Machine-learning estimates, not calculations

We ran estimated HSE06 on a pair made of a Ge-on-Al substitution and a Mo-on-Al substitution in corundum (Al₂O₃) and found that its complex binding energy (EF at midgap, positive = bound) is -0.24 eV.
When a pair made of an As-on-Hf substitution and Cr at an interstitial site in ferroelectric orthorhombic HfO₂ is calculated with surrogate HSE06, the complex binding energy (neutral pair from neutral constituents, positive = bound) is 2.05 eV.
When Lu on Si's site next to interstitial Cr in diamond cubic Si (Fd-3m) is calculated with surrogate HSE06, the complex binding energy (Lu_{Si}⁰ + Crᵢ⁺¹ ⇌ (Lu_{Si}-Crᵢ)⁺¹, positive = bound) is 0.86 eV.
When C on Si's site next to interstitial Fe in 4H-SiC (P63mc) is calculated with surrogate HSE06, the complex binding energy (C_{Si}⁰ + Feᵢ⁺¹ ⇌ (C_{Si}-Feᵢ)⁺¹, positive = bound) is 1.18 eV.